ML estimates.

- MnAl4Co3Pt3 (space group Cmcm): ML-DFT (r2SCAN) formation enthalpy -0.71 eV atom⁻¹
- Ba$_2$RuO$_6$ (space group P-1, no. 2), neutral vacant O site (VO), in the oxygen-rich limit: ML-DFT (r2SCAN) E$_f$ 0.33 eV
- Pb2SiS4 (space group P21/c): ML-DFT (r2SCAN) ε$_s$ 29.2
- Sr$_3$GeO (space group Pnma, no. 62), evaluated at temperature T = 300 K: ML-r²SCAN+rVV10 isotope-pure lattice thermal conductivity (LTC) 2.07 W/mK
- Mn$_8$CoPd$_3$O$_{23}$(100) surface (space group C2/c, no. 15): ML-r²SCAN+U surface energy γ 0.87 J/m^2
- Ca$_2$PtIrO$_6$ (space group P2$_1$/c, no. 14), substitutional N impurity at the O site (NO): ML-DD-RSH-CAM (remark: further charges may be stable) charge-state transition level (0/-) referenced to the VBM 1.54 eV
- PdIrSi$_2$ (space group Pmc2$_1$, no. 26): ML-DFT (r2SCAN) formation enthalpy -0.67 eV atom⁻¹
- amorphous B$_{77}$H$_{23}$ (1.986 g/cm3): ML-r²SCAN+rVV10 (remark: a learned potential made the glass) modulus of elasticity 223 GPa
- Ca$_2$Y$_6$Si$_{12}$O$_{35}$ (space group P-1, no. 2): ML-DFT (r2SCAN) (remark: without LO-TO splitting) top zone-centre optical mode 1158 cm-1
- TeF (space group C2/m, no. 12): ML-hybrid DFT (HSE06) predicted VBM–CBM gap 0.93 eV
- Sn (space group I4$_1$/amd, no. 141), Se at infinite dilution: ML-DFT (r2SCAN) heat of solution ΔH$_{sol}$ from the pure element -0.20 eV
- Mg$_2$Sc$_2$Se$_5$ (space group P-3m1, no. 164): ML-hybrid DFT (HSE06) predicted VBM–CBM gap 2.11 eV
- In0.8125Al0.1875P/In0.25Al0.75As0.1875Sb0.8125 on InAs(110): ML-HSE06+SOC (remark: this method failed a lab check) valence band discontinuity ΔE$_v$ (positive if higher in the first layer) -0.62 eV
- SrMn2As2 (space group P-3m1), Sr and Mn on each other's sites, charge: 0: ML-DFT (r2SCAN) ΔE for site exchange of a nearby atom pair 3.12 eV
- ZnS(001)/LaPd$_3$ interface: ML-r²SCAN with HSE06 band edges (remark: this method failed a lab check) electron injection barrier 0.97 eV
- CaInO(BO$_3$) (space group Pmna, no. 53), temperature: 300: ML-DFT (r2SCAN) isotopically pure average lattice thermal conductivity at 300 K (r2SCAN, BTE) 5.5 W/mK